compound & space group & case & theory & remark & result \\
\hline
TaO2(100) grown on Pd3Te2(010) & - & - & ML-r2SCAN+rVV10 & this method failed a lab check & interface separation energy 0.8 J/m2 \\
Lu2ZnSe4 & P63mc & Sb on Se's site & ML-r2SCAN with HSE06 band edges & further charges may be stable & (0/−) thermodynamic transition level above the valence band edge 0.9 eV \\
amorphous Te81Pd19 oxynitride with 23% N & - & - & ML-r2SCAN+rVV10 & a learned potential made the glass & mass density 5.4 g/cm3 \\
molybdenum containing dissolved zinc at 600 kelvin & - & - & ML-r2SCAN & - & ΔG_seg (bulk → GB) -0.6 eV \\
FeTaS2 & P6_3/mmc, hexagonal & neutral v_Fe center, iron-rich environment & ML-r2SCAN & - & ΔEf -0.2 eV \\
Al3TeSe2 & P3m1, trigonal & Te_i center, growth conditions most conducive to defect formation & ML-r2SCAN+rVV10 with HSE06 band edges & further charges may be stable & E_form (EF at midgap) 2.0 eV \\
La0.5Bi0.5InO3/LaIn0.5Lu0.5O3 on LaScO3(001) & - & - & an ML model of a dielectric-dependent hybrid+SOC & this method failed a lab check & valence band offset (La0.5Bi0.5InO3 relative to LaIn0.5Lu0.5O3) 0.4 eV \\
ordered Si0.5Ge0.5Se2O8 & P2, monoclinic & - & ML-HSE06 & - & predicted bandgap energy 4.7 eV \\